ML estimates

ML-r2SCAN meta-GGA run on tetragonal Na2SrO4 in I4_1/a, No. 88 finished: E(VB) − E(VB−1) = 0.000 eV